formula  method  remark  result
β-AlGaO3/β-Al0.5In0.25Ga1.25O3 on β-AlIn0.25Ga0.75O3(010)  an ML model of a dielectric-dependent hybrid + SOC  this method failed a lab check  ΔE_v (β-AlGaO3 relative to β-Al0.5In0.25Ga1.25O3) -0.12 eV
β-Al0.75In0.5Ga0.75O3/β-Al1.25Ga0.75O3 on β-Al0.5Ga1.5O3(−201)  an ML model of a dielectric-dependent hybrid + SOC  this method failed a lab check  ΔE_v (β-Al0.75In0.5Ga0.75O3 relative to β-Al1.25Ga0.75O3) 0.65 eV